| compound | method | remark | barrier height for electrons going from Al₀.₈₇₅Ga₀.₁₂₅As₀.₉₃₇₅P₀.₀₆₂₅ to In₀.₆₈₇₅Ga₀.₃₁₂₅As₀.₂₅P₀.₇₅ [eV] |
|---|---|---|---|
| Al₀.₈₇₅Ga₀.₁₂₅As₀.₉₃₇₅P₀.₀₆₂₅–In₀.₆₈₇₅Ga₀.₃₁₂₅As₀.₂₅P₀.₇₅ heterointerface on a (001) GaAs₀.₇₅P₀.₂₅ substrate | ML-HSE06 with spin–orbit coupling | this method failed a lab check | -0.24 |